Estimates, from a fitted model

# ML-estimated highest Γ-point phonon frequency [cm⁻¹]; ML-estimated bulk modulus [GPa]
DyRbH4 | 1400, 26
TiAlBi0.9Nd0.1SrO6 | 810, 130
Ga1.07Fe0.93O3 | 700, 210
Cu2VO7P | 1200, 72
MgP3 | 480, 57
MnCaN2 [R-3m, No. 166] | 710, 140
CuBaNCl | 760, 50
MoCuBa2O6 | 800, 110
RbCl8 | 460, 7.6
ScN12 | 2600, 12
CuCo2SrCd2F14 | 620, 60
Mo2Ca5P2O16 | 1100, 72
ScLiF4 | 510, 75
Sr2ScO3FeAs | 580, 90
PtTl2F6 | 570, 27
Ca0.38Fe0.62CO3 | 1500, 100